# Estimates from a network trained on simulations for materials that may not exist

[ML-r2SCAN meta-GGA] CuRu on amorphous Al2O3 with 4.5 O/nm² between them (remark: a learned potential made the glass; this method failed a lab check): gate electrode EWF = 5.4 eV